Surrogate-model predictions

With ML-estimated r2SCAN, we obtain for mobile interstitial Re, q = +2 in Si2N2O (space group Cmc21) (orthorhombic) a diffusion barrier of 0.89 eV.

Calculations on P replacing C neighboring an interstitial vanadium atom in 4H-silicon carbide with surrogate HSE06 (remark: shallow levels aren't counted) yield a transition level ε(3+/2+) measured from the VBM of 0.89 eV.

With ML-predicted r2SCAN, we obtain for Pd_int(+2) in diamond a kinetic barrier to long-range diffusion of 2.14 eV.

With estimated HSE06, we obtain for a single Lu atom replacing Hf next to the Sn-on-Hf substitution in monoclinic HfO2 a stabilization energy of the pair in Lu_Hf(+1) + Sn_Hf(0) → Lu_Hf–Sn_Hf(+1) of 0.16 eV.

With ML-estimated HSE06, we obtain for Hf substituting for Ga and the Mn interstitial side by side in wurtzite GaN a binding energy of the +4 complex of -1.43 eV.

Calculations on a nearest-neighbor pair of a N_O substitution and Ga at an Al site in α-Al2O3 with ML-predicted HSE06 (remark: shallow levels aren't counted) yield a 0/-1 level, VBM-referenced of 2.84 eV.

Calculations on the Ge_Zr-Mg_Si pair in zircon-type ZrSiO4 with estimated HSE06 yield a complex binding energy with E_F at the valence band's top of 0.61 eV.

Calculations on substitutional P on the O sublattice beside Ga in place of one Ge atom in rutile GeO2 with ML-predicted HSE06 yield a stabilization energy of the pair in Ga_Ge(-1) + P_O(-1) → Ga_Ge–P_O(-2) of -0.47 eV.